ML-r2SCAN+rVV10 gives orthorhombic SrAgIn4 (Cmcm) a position of the lowest plasmon resonance of 10.9 eV.